Machine-learning estimates, not calculations

* monoclinic HfO2 in P2_1/c, oxygen–zirconium defect pair (O_Hf–Zr_Hf): ML-predicted HSE06 binding energy Eb ((O_Hf-Zr_Hf)^{•} from O_Hf^{•} + Zr_Hf^{×}, positive means attraction) 0.11 eV
* zincblende CSi, antimony–vacancy defect pair (Sb_Si–V_Si): estimated HSE06 binding energy Eb (neutral pair from neutral constituents, positive means attraction) 1.67 eV